Approximate values: calculated results with some random noise added.

If you need the binding energy (positive if they attract) (between neutral defects) for a nearest-neighbor V_{O}–Zn_{In} pair in bixbyite In₂O₃ (Ia3̄), approximate HSE06 gives about 2.63 eV.
Approximate HSE06 puts the binding energy (positive if they attract) (between neutral defects) for a nearest-neighbor Zr_{Hf}–Lu_{Hf} pair in monoclinic HfO₂ (P2₁/c) at about 0.4 eV.
Using approximate HSE06, we find that the binding energy (positive if they attract) (between neutral defects) for a nearest-neighbor Si_{Ga}–Se_{As} pair in ZB AsGa is about -0.40 eV.
For S on As's site next to Se on As's site in zinc-blende GaAs (F-43m) (remark: the host may rearrange around S_As–Se_As(0)), the binding energy (positive if they attract) (between neutral defects) expected from approximate HSE06 is 0.42 eV.
If approximate r2SCAN+rVV10 with HSE06 band edges is used for InOCl on WSi2N4, the resulting electron barrier from the lower sheet into the upper is about -1.57 eV.
Estimated segregation energy (from the interior of GaAs) for the Sb-on-As substitutional defect at the interface of Al₀.₂₅Ga₀.₇₅As on (001)-oriented GaAs (2D concentration of 1.56×10¹⁴ atoms per cm²) (approximate r²SCAN): -0.02 eV.
Approximate HSE06 migration barrier (along [0 0 1]) for Br migration by the interstitial mechanism in HfSiO4 (I41/amd, zircon-type, charge -1) (remark: In r2SCAN a form with the displaced host atom further from the guest, or the host further rearranged, lies up to 1.1 eV below the lowest compact form): about 0.55 eV.
The approximate r2SCAN+rVV10 with HSE06 band edges result for the valence offset (film less substrate) of Ia-3 Sc2O3(110) on R-3c GaF3(10-14) is 2.72 eV.
This section concerns silicon substituted for gallium or indium at the interface between In₀.₅Ga₀.₅P and the GaAs(001) substrate (2D concentration of 0.78×10¹⁴ atoms per cm²), whose segregation energy (from the interior of In0.5Ga0.5P) in approximate r²SCAN is 0.08 eV.
The binding energy (positive if they attract) (between neutral defects) for a nearest-neighbor Hᵢ–Cl_{S} pair in cubic SZn, according to approximate HSE06, is about 2.84 eV.
With the approximate HSE06 functional, the binding energy (positive if they attract) (between neutral defects) for a nearest-neighbor B_{N}–Al_{B} pair in h-BN (P6₃/mmc) works out to about 0.69 eV.
Based on approximate PBE0, the transition level above valence band (+2/0) for a nearest-neighbor V_{O}–Mg_{Zn} pair in wurtzite OZn (P6₃mc) is estimated at 2.30 eV.
Estimated binding energy (positive if they attract) (between neutral defects) for a nearest-neighbor Liᵢ–Be_{Ga} pair in alpha-GaN (approximate HSE06): about 3.61 eV.
For reference, the approximate r²SCAN lowest energy found relative to the nearest pair (charge 0, 3.89 Å apart) for a nearest-neighbor Hf_{Si}–Ge_{Si} pair in beta-N₄Si₃ is 0.0 eV.
For O diffusing interstitially in zincblende CdTe (F4̄3m, charge state -2) (remark: The lowest form's or the saddle's largest moves, in the smaller cell and then in HSE06, add up to over 0.8 Å, so HSE06's value is less sure), the migration barrier (in all three dimensions) expected from approximate HSE06 is 1.7 eV.
